| Compound | Space group | Method | Result |
|---|---|---|---|
| rhombohedral La₄RhGa₂In | R3̄m, No. 166 | ML-r2SCAN | 12 component of the elastic stiffness tensor in Voigt notation 47 GPa |
| orthorhombic Ru₆Al₅Si | Cmmm, No. 65 | ML-r2SCAN | maximum local moment m_max 0.242 μ_B |
| trigonal PaCrMo₂C₃ | P3̄m1, No. 164 | ML-r2SCAN | DOS at the Fermi level 0.455 per eV per atom |
| rhombohedral La₁₀Ho₃Mn₃Au₄C₁₀ | R3̄m, No. 166 | ML-r2SCAN | speed of sound (longitudinal) 3.99 km/s |
| monoclinic La₁₂Cu₂Ge₂PtAuO₃ | C2, No. 5 | ML-r2SCAN | 650 nm reflectance 52.9 % |
| orthorhombic Ag₅CrBr₈ | Cmmm, No. 65 | ML-HSE06 | predicted minimum direct band gap 2.11 eV |
| trigonal Pd₉Zn₃B | P3̄m1, No. 164 | ML-r2SCAN | E_coh 4.02 eV per atom |
| hexagonal Y₃Mg₃V₂Al | P6̄2m, No. 189 | ML-r2SCAN | ε2^inter(1.5 eV) 27.4 |
| orthorhombic Li₃TaTe₂Se₂ | Cmm2, No. 35 | ML-r²SCAN+rVV10 and r²SCAN | maximum shear piezoelectric response d_shear 12.1 pC/N |
| triclinic Fe₁₃Ru₇O₃₀ | P1, No. 1 | ML-r²SCAN+U shifted to the HSE06 gap | direct optical absorption onset E_onset at 1 μm⁻¹ 1.41 eV |
| trigonal La₂SbS | P3̄m1, No. 164 | ML-r²SCAN+rVV10 | Young's modulus 92 GPa |
| hexagonal Ti₆Cu₄Pt₂PbO₂₂ | P6₃mc, No. 186 | ML-r²SCANh, of the electrons alone, at long wavelengths | optical birefringence 0.123 |
| tetragonal Ca₃LaGa₄ | P4/mmm, No. 123 | ML-r2SCAN | 450 nm reflectance 62.7 % |
| MnAl15Sb12As4 | R3m | ML-r²SCAN+rVV10 | Young's modulus 74 GPa |
| orthorhombic Sr₂Cu₂In | Immm, No. 71 | ML-r2SCAN | ε2^inter(1.25 eV) 26.2 |
| triclinic B₁₁H₉ClP₂O₄ | P1̄, No. 2 | ML-r²SCAN+rVV10 shifted to the HSE06 gap | predicted absorption onset relative to the band gap 0.114 eV |